Estimated by a model fitted to DFT

compound, theory, remark, result
CoSi₂(111) [Fm-3m] deposited on MnF₂(101) [P4₂/mnm], estimated r²SCAN+rVV10, this method failed a lab check: work of separation, work of separation (WoS) 0.89 J/m2
CsF(100) [Fm-3m] deposited on LiF(100) [Fm-3m], estimated r²SCAN+rVV10, -, work of separation (WoS) 0.28 J/m2
Be(0001) [P6₃/mmc] deposited on Ta₂Se₃(10-1) [P2₁/m], estimated r²SCAN+rVV10, -, work of separation (WoS) 0.42 J/m2
I4/mcm Zr2Si(101) on I-42m Cu2ZnGeS4(001), estimated r²SCAN+rVV10, this method failed a lab check: work of separation, work of separation (WoS) 2.18 J/m2
Ti(0001) [P6₃/mmc] deposited on BaSnF₆(01-12) [R-3], estimated r²SCAN+rVV10, this method failed a lab check: work of separation, work of separation (WoS) 3.41 J/m2
SnS(100) [Pnma] deposited on Bi₂O₂Se(103) [I4/mmm], estimated r²SCAN+rVV10, -, work of separation (WoS) 0.51 J/m2
PtTe₂(0001) [P-3m1] deposited on Fe₂B(101) [I4/mcm], estimated r²SCAN+rVV10, -, work of separation (WoS) 1.51 J/m2
AuSn(0001) [P6₃/mmc] deposited on Ra(110) [Im-3m], estimated r²SCAN+rVV10, -, work of separation (WoS) 2.1 J/m2
I4/mmm TiGa3(001) on Fm-3m Co(100), estimated r²SCAN+rVV10, -, work of separation (WoS) 3.95 J/m2
LaCu₂(10-11) [P6/mmm] deposited on RbDyO₂(10-14) [R-3m], estimated r²SCAN+rVV10, this method failed a lab check: work of separation, work of separation (WoS) 1.23 J/m2
CdTe(100) [F-43m] deposited on Ge(100) [Fd-3m], estimated r²SCAN+rVV10, -, work of separation (WoS) 0.92 J/m2
Mo₂N(100) [I4₁/amd] deposited on Ni₂Ge(101) [Pnma], estimated r²SCAN+rVV10, -, work of separation (WoS) 3.7 J/m2
Fm-3m Co(100) on P6/mmm YCu5(10-10), estimated r²SCAN+rVV10, -, work of separation (WoS) 3.35 J/m2
Al₃Sc(111)/Sr-terminated cubic perovskite-structured SrVO₃(001) interface, estimated r²SCAN+rVV10, "this method has passed no lab check, and failed one on pairs that react", interfacial cleavage energy 0.91 J/m2
V₃Sb(110) [Pm-3n] deposited on Cu₂GeTe₃(010) [Imm2], estimated r²SCAN+rVV10, -, work of separation (WoS) 3.5 J/m2
Im-3m Fe(110) on P4/mbm Ta3B2(100), estimated r²SCAN+rVV10, -, work of separation (WoS) 4.99 J/m2